Machine-learning estimates (not first-principles results):

Compound	Space group	Method	Remark	Predicted minimum direct band gap with spin-orbit coupling [eV]
Dy2Sn2Te3S4	No. 9	ML-r2SCAN+rVV10	4f levels left out	0.94
Ra2TeS4	P21/m	ML-HSE06 hybrid DFT	-	2.35
BaRaPb2I4F4	No. 99	ML-r2SCAN meta-GGA	-	2.22
Ba35BeO36	P3m1	ML-r2SCAN meta-GGA	-	2.31